Properties predicted by machine learning (not calculations).

amorphous Al2O3 with a crystalline ScHfN2 metal gate, with 7 interfacial O atoms per nm² | ML-DFT (r2SCAN) (remark: a learned potential made the glass) | work of adhesion Wad for rigid separation: 4.11 J/m2
amorphous ZrO2 with a BeTa metal gate | ML-DFT (r2SCAN) (remark: a learned potential made the glass) | work of adhesion Wad for rigid separation: 3.55 J/m2
amorphous ZrO2 with a crystalline MoV metal gate | ML-DFT (r2SCAN) (remark: a learned potential made the glass) | work of adhesion Wad for rigid separation: 3.19 J/m2
amorphous HfO2 with a Pt3Ca metal gate | ML-DFT (r2SCAN) (remark: a learned potential made the glass) | work of adhesion Wad for rigid separation: 2.40 J/m2
amorphous Al2O3 with a Nb3Ir metal gate | ML-DFT (r2SCAN) (remark: a learned potential made the glass) | work of adhesion Wad for rigid separation: 2.70 J/m2
W3Si on amorphous SiO2 | ML-DFT (r2SCAN) (remark: a learned potential made the glass) | work of adhesion Wad for rigid separation: 0.91 J/m2
amorphous HfSiO4 with a crystalline Ru3Ir metal gate | ML-DFT (r2SCAN) (remark: a learned potential made the glass) | work of adhesion Wad for rigid separation: 0.89 J/m2
amorphous HfO2 with a LaSn metal gate, with 7 interfacial O atoms per nm² | ML-DFT (r2SCAN) (remark: a learned potential made the glass) | work of adhesion Wad for rigid separation: 3.19 J/m2
Co3Be on amorphous HfO2 | ML-DFT (r2SCAN) (remark: a learned potential made the glass) | work of adhesion Wad for rigid separation: 2.59 J/m2
amorphous ZrO2 with a Sn3Hf metal gate | ML-DFT (r2SCAN) (remark: a learned potential made the glass) | work of adhesion Wad for rigid separation: 1.20 J/m2
AlAu on amorphous HfSiO4 | ML-DFT (r2SCAN) (remark: a learned potential made the glass) | work of adhesion Wad for rigid separation: 1.12 J/m2
crystalline VC on amorphous Al2O3 with 2 O/nm² between them | ML-DFT (r2SCAN) (remark: a learned potential made the glass) | work of adhesion Wad for rigid separation: 1.99 J/m2